Machine-learning estimates, not calculations

Task: estimate the ML-predicted HSE06 result for the S_O-Si_O complex in α-Al2O3 (remark: shallow levels aren't counted).
Answer: transition level below conduction band (+2/+1) 4.83 eV

Q: What does estimated r2SCAN give for Si_O bound to a nearest-neighbour O vacancy with charge -2 in HfO2 (monoclinic)?
A: The migration energy is 3.31 eV.